Surrogate-model predictions for materials that may not exist (not calculations)

SrZnCo₂ (space group P2₁/m, No. 11) / ML-r2SCAN / Debye temperature (Θ_D) 266 K
La₈As₃P₃S (space group R3̄m, No. 166) / ML-r2SCAN / Debye temperature (Θ_D) 285 K